These calculated values have been blurred a little, so none is exact

{"formula": "ferroelectric orthorhombic HfO2", "case": "Zr-on-Hf substitution immediately neighbouring La occupying one Hf site", "xc": "approximate HSE06", "remark": "the host may rearrange around La_Hf–Zr_Hf(+1); the host may rearrange around La_Hf–Zr_Hf(+2)", "transition level above valence band (+2/+1) [eV]": -0.09}
{"formula": "diamond cubic Si", "sg": "Fd-3m", "case": "Bi atom occupying a Si site next to an extra, interstitial C atom", "xc": "approximate HSE06", "binding energy (positive if they attract) (Bi_Si(+1) + C_i(0) → Bi_Si–C_i(+1)) [eV]": 0.41}